Neural-network predictions for materials that may not exist:

Fe₂Mo (110) surface (space group Immm, no. 71) | ML-RPBE | energy of adsorption of CH₃ (GGA-RPBE) 0.34 eV